Approximate values from a learned model for known or invented materials (not calculations).

Compound  Space group  Functional  Static index of refraction (electronic only)
Bi1 La1 O1 Se2  No. 123  ML-r2SCAN shifted to the HSE06 gap + SOC  4.62
KMgTeF  P63mc  ML-r2SCAN shifted to the HSE06 gap  1.95
F1 O3 S1 Sb1  No. 11  ML-r2SCAN+rVV10 shifted to the HSE06 gap  1.80
Ag1 Co1 F4  No. 12  ML-r2SCAN+U shifted to the HSE06 gap  1.87
CsMoHSe2S  Pmc21  ML-r2SCAN+rVV10 shifted to the HSE06 gap  2.67
ordered Rb0.5K0.5FeH4  No. 12  ML-r2SCAN+U+rVV10 shifted to the HSE06 gap  1.82
Ca2 F2 Ge8 Mg5 O22  No. 12  ML-r2SCAN shifted to the HSE06 gap  1.72
Be3LaCo2Ta2O12  Pm  ML-r2SCAN+U shifted to the HSE06 gap  2.11
Ga4 O7 Sr1  No. 31  ML-r2SCAN shifted to the HSE06 gap  1.74
K2ReCl6  I4/mmm  ML-r2SCAN+rVV10 shifted to the HSE06 gap  1.88
NiGeO3  Pna21  ML-r2SCAN+U shifted to the HSE06 gap  1.91
Cs3AcGa2S6  C2/m  ML-r2SCAN shifted to the HSE06 gap + SOC  2.05
Sr2ScFe2GaO7  Cc  ML-r2SCAN+U shifted to the HSE06 gap  1.97
Cd2 Na1 S4 Tl1  No. 139  ML-r2SCAN shifted to the HSE06 gap  2.86
Ag1 Ce2 Se6 Tl3  No. 12  ML-r2SCAN+rVV10 shifted to the HSE06 gap  3.22
Cd1 S4 Sn1 Tl2  No. 31  ML-r2SCAN+rVV10 shifted to the HSE06 gap  2.63
As1 F8 Sc1  No. 11  ML-r2SCAN shifted to the HSE06 gap  1.465
B3 Br1 O9 Sr5  No. 20  ML-r2SCAN shifted to the HSE06 gap  1.70
ScBiO2S  P3m1  ML-r2SCAN shifted to the HSE06 gap  2.66
Ba1 Ga1 O6 Ru1 Y1  No. 84  ML-r2SCAN+U shifted to the HSE06 gap  2.27
Fe2Rh2O5  P-1  ML-r2SCAN+U shifted to the HSE06 gap  2.78
P2 Sr2 Zn1  No. 36  ML-r2SCAN+rVV10 shifted to the HSE06 gap  2.85
LaHfMn2Au3Se3S4  P-31m  ML-r2SCAN shifted to the HSE06 gap  2.83
As6 Cu2 Ni1 O24 Ti3  No. 1  ML-r2SCAN+U shifted to the HSE06 gap  1.87